Surrogate-model predictions

MoSi2(001)/BaNiF6(10-10) interface / ML-r2SCAN+rVV10 (remark: this method failed a lab check: work of separation) / work per unit area to separate the interface into two free surfaces: 2.91 J m⁻²
Fm-3m K2Pt(111) on R-3m Al4C3(0001) / ML-r2SCAN+rVV10 / work per unit area to separate the interface into two free surfaces: 0.46 J m⁻²
GaSb(100)/InP(100) interface / ML-r2SCAN+rVV10 / work per unit area to separate the interface into two free surfaces: 2.53 J m⁻²
YZn(100)/SrRuO3(010) interface / ML-r2SCAN+rVV10 / work per unit area to separate the interface into two free surfaces: 5.35 J m⁻²
Pnma Ru4Si3(001) on Fd-3m HfW2(100) / ML-r2SCAN+rVV10 / work per unit area to separate the interface into two free surfaces: 5.26 J m⁻²
Ir(110)/CaTi2O4(021) interface / ML-r2SCAN+rVV10 / work per unit area to separate the interface into two free surfaces: 4.44 J m⁻²
V2MoO8(010)/AlNbO4(001) interface / ML-r2SCAN+rVV10 / work per unit area to separate the interface into two free surfaces: 1.6 J m⁻²
MoP(10-11)/CaSe(100) interface / ML-r2SCAN+rVV10 (remark: this method failed a lab check: work of separation) / work per unit area to separate the interface into two free surfaces: 1.54 J m⁻²
P6/mmm FeSn(10-10) on Fm-3m Cu(100) / ML-r2SCAN+rVV10 / work per unit area to separate the interface into two free surfaces: 2.36 J m⁻²
Pm-3n V3Sb(110) on Pm-3m CsPbCl3(110) / ML-r2SCAN+rVV10 (remark: this method failed a lab check: work of separation) / work per unit area to separate the interface into two free surfaces: 1.67 J m⁻²
Fm-3m PtSn2(111) on R-3 Y6WO12(11-20) / ML-r2SCAN+rVV10 (remark: this method failed a lab check: work of separation) / work per unit area to separate the interface into two free surfaces: 0.82 J m⁻²
Fd-3m LaNi2(110) on Cmc21 Y3GaO6(110) / ML-r2SCAN+rVV10 (remark: this method failed a lab check: work of separation) / work per unit area to separate the interface into two free surfaces: 1.79 J m⁻²
Nb2B3(010)/cubic ZnS(110) interface / ML-r2SCAN+rVV10 (remark: this method failed a lab check: work of separation) / work per unit area to separate the interface into two free surfaces: 2.18 J m⁻²
Bi2Ir2O7(100)/Au(100) interface / ML-r2SCAN+rVV10 / work per unit area to separate the interface into two free surfaces: 1.06 J m⁻²
Y4C5(110)/Pd(100) interface / ML-r2SCAN+rVV10 / work per unit area to separate the interface into two free surfaces: 3.38 J m⁻²
ScPt3(111)/YbPd(111) interface / ML-r2SCAN+rVV10 / work per unit area to separate the interface into two free surfaces: 3 J m⁻²